Estimated by a model fitted to DFT

When WB₂(10-12) grown on WC(10-11) is calculated with surrogate r²SCAN+rVV10, the work of separation W_sep is 4.89 J m-2.
When LaNi₂(111) grown on AlSb(111)B is calculated with surrogate r²SCAN+rVV10 (remark: this method failed a lab check: work of separation), the work of separation W_sep is 2.73 J m-2.
We ran surrogate r²SCAN+rVV10 on IrP₃(100) grown on trigonal Si₃N₄(10-10) and found that its work of separation W_sep is 2.52 J m-2.
We ran surrogate r²SCAN+rVV10 on InTe(100) grown on HoTl(110) and found that its work of separation W_sep is 1.32 J m-2.
We ran surrogate r²SCAN+rVV10 on Cmcm BaZnOS(011) on Pnma BaSi2O5(100) and found that its work of separation W_sep is 0.71 J m-2.
We ran surrogate r²SCAN+rVV10 on Co₂MnSn(100) grown on Y₃Ge₅(001) and found that its work of separation W_sep is 3.98 J m-2.
We ran surrogate r²SCAN+rVV10 on Ag₂F(01-11) grown on BP(110) (remark: this method failed a lab check: work of separation) and found that its work of separation W_sep is 1.66 J m-2.
When antifluorite-structured Na₂O(110) covered by Ag(111) is calculated with surrogate r²SCAN+rVV10 (remark: this method failed a lab check: a work of adhesion's change between two substrates), the work of separation W_sep is 0.83 J m-2.
We ran surrogate r²SCAN+rVV10 on Li₂S(111) grown on YVO₄(100) and found that its work of separation W_sep is 0.51 J m-2.
When P213 CoSi(100) on R-3m RbSmSe2(0001) is calculated with surrogate r²SCAN+rVV10 (remark: this method failed a lab check: work of separation), the work of separation W_sep is 0.36 J m-2.
When Hf₃AlN(010) grown on NaI(100) is calculated with surrogate r²SCAN+rVV10 (remark: this method failed a lab check: work of separation), the work of separation W_sep is 0.91 J m-2.
When Ag₂F(10-10) grown on Cu(100) is calculated with surrogate r²SCAN+rVV10, the work of separation W_sep is 2 J m-2.
We ran surrogate r²SCAN+rVV10 on AlB₂(0001) grown on Hf₂S(0001) and found that its work of separation W_sep is 5.08 J m-2.
When Pt₃Ge(101) grown on Ti₅Al₂C₃(0001) is calculated with surrogate r²SCAN+rVV10, the work of separation W_sep is 5.14 J m-2.
We ran surrogate r²SCAN+rVV10 on Pnma GeS(001) on Cmcm CaPtO3(110) and found that its work of separation W_sep is 1.79 J m-2.
We ran surrogate r²SCAN+rVV10 on SrPd₅(0001) grown on NbRh₃(110) and found that its work of separation W_sep is 4.45 J m-2.
We ran surrogate r²SCAN+rVV10 on SrAs(10-10) grown on ZnRh₂O₄(110) and found that its work of separation W_sep is 3.39 J m-2.
We ran surrogate r²SCAN+rVV10 on cubic ZrO₂(110) grown on NaI(110) and found that its work of separation W_sep is 0.7 J m-2.
We ran surrogate r²SCAN+rVV10 on Ir₄Si₅(001) grown on Ti₃Se₄(11-20) and found that its work of separation W_sep is 1.22 J m-2.
When Ag₂ZnSiO₄(010) grown on PtF₄(110) is calculated with surrogate r²SCAN+rVV10, the work of separation W_sep is 1.5 J m-2.
When NdSe(100) grown on CaCN₂(11-20) is calculated with surrogate r²SCAN+rVV10 (remark: this method failed a lab check: work of separation), the work of separation W_sep is 0.77 J m-2.
We ran surrogate r²SCAN+rVV10 on P21/c TaON(100) on P42/mnm MnF2(100) and found that its work of separation W_sep is 1.5 J m-2.
We ran surrogate r²SCAN+rVV10 on Fd-3m ScNi2(111) on Im-3m Li(100) and found that its work of separation W_sep is 2.11 J m-2.
When P63mc PbI2(0001) on Fm-3m K2Se(111) is calculated with surrogate r²SCAN+rVV10, the work of separation W_sep is 0.16 J m-2.
When I4/mmm TiH2(101) on Pmc21 AlInN2(010) [wurtzite (10-10)] is calculated with surrogate r²SCAN+rVV10 (remark: this method failed a lab check: work of separation), the work of separation W_sep is 2.69 J m-2.
We ran surrogate r²SCAN+rVV10 on ζ-Fe2N-structured Mo₂C(111) covered by Pb(111) (remark: this method has passed no lab check, and failed one on pairs that react) and found that its work of separation W_sep is 2.1 J m-2.
We ran surrogate r²SCAN+rVV10 on FeB(001) grown on IrP₃(100) (remark: this method failed a lab check: work of separation) and found that its work of separation W_sep is 2.73 J m-2.
When Na₂Se(111) grown on hexagonal MoS₂(0001) is calculated with surrogate r²SCAN+rVV10, the work of separation W_sep is 0.28 J m-2.
We ran surrogate r²SCAN+rVV10 on Cu₂O(110) grown on Rb₂Te(111) and found that its work of separation W_sep is 1.06 J m-2.
When BeAl₂O₄(010) grown on NdPO₄(010) is calculated with surrogate r²SCAN+rVV10, the work of separation W_sep is 1.12 J m-2.
We ran surrogate r²SCAN+rVV10 on ScGe₂(021) grown on Ga₂Te₅(121) (remark: this method failed a lab check: work of separation) and found that its work of separation W_sep is 1.07 J m-2.
When Fddd TiSi2(001) on P4/mmm NbIr(101) is calculated with surrogate r²SCAN+rVV10, the work of separation W_sep is 4.58 J m-2.